Neural-network predictions for known or invented materials (not simulated directly).

Formula, Space group, Functional, Shear modulus [GPa]
strontium manganese tin chloride SrMnSnCl₆, "P3, No. 143", ML-r2SCAN+U, 9.9
Ce₆SeS₄, "Cmm2, No. 35", ML-r²SCAN, 37.2
sodium indium rhenium oxide Na₂InReO₆, "P2₁/c, No. 14", ML-r2SCAN+U, 70
zirconium gallium carbide Zr₂₄GaC₁₅, "Imm2, No. 44", ML-r²SCAN, 95
Zr₁₄Cu₃S₂Cl₉, "P-3m1, No. 164", ML-r²SCAN, 24.2
Sr₂GeO₄ (strontium orthogermanate), "P-3m1, No. 164", ML-r²SCAN, 30.6
AgSi₂P₃, "Cc, No. 9", ML-r2SCAN+rVV10, 46.6
bismuth copper tin selenide BiCuSnSe₃, "P2₁/m, No. 11", ML-r2SCAN+rVV10, 18.2
intermetallic BaLaTiPt₃, "P-4m2, No. 115", ML-r²SCAN, 23.4
intermetallic HfCu₅Au₆, "Pmma, No. 51", ML-r²SCAN, 35.7
Y₉In₁₂GaFeGe₅, "P3m1, No. 156", ML-r²SCAN, 41.9
thallium gallium selenide TlGaSe₃, "P2₁/c, No. 14", ML-r2SCAN+rVV10, 8.8